* a-ZnO-Ga2O3-SiO2 (21.2 mol% Ga2O3 and 12.1 mol% SiO2, balance ZnO): ML-r2SCAN+rVV10 (remark: a learned potential made the glass) formation energy -1.92 eV/atom
* amorphous C57Si26N17 at 2.592 g/cm³: ML-r2SCAN+rVV10 (remark: a learned potential made the glass) formation energy 0.11 eV/atom
* amorphous Y2O3/P2O5/B2O3-doped SiO2 (17.4 mol% Y2O3, 3.7 mol% P2O5 and 3.1 mol% B2O3): ML-r2SCAN+rVV10 (remark: a learned potential made the glass) formation energy -3.16 eV/atom
* amorphous Hf45Te35Zr20 oxide: ML-r2SCAN+rVV10 (remark: a learned potential made the glass) formation energy -2.78 eV/atom
* Fe63B37 metallic glass: ML-r²SCAN (remark: a learned potential made the glass) formation energy -0.04 eV/atom
* a-Se42As34Ge15Al9: ML-r2SCAN+rVV10 (remark: a learned potential made the glass) formation energy -0.21 eV/atom
* a-W84N16: ML-r²SCAN (remark: a learned potential made the glass) formation energy 0.25 eV/atom
* amorphous W84Zr16 oxide: ML-r2SCAN+rVV10 (remark: a learned potential made the glass) formation energy -2.41 eV/atom